Machine-learning estimates for real and hypothetical materials

crystal, space group, theory, remark, result
CdTe(110)/Ge(100) junction, -, ML-r2SCAN+rVV10, this method failed a lab check, work per unit area to separate the interface into two free surfaces 0.91 J/m²
(001)-oriented monoclinic Ba5Sb5I3 surface, No. 12, ML-r2SCAN+rVV10, -, work function φ 3.52 eV
(001)-oriented monoclinic RbLiSnO2 surface, No. 12, ML-r2SCAN+rVV10, -, ionization energy 3.24 eV
tetragonal RhAgAuAl, No. 99, ML-r2SCAN, -, ΔH_f -0.47 eV per atom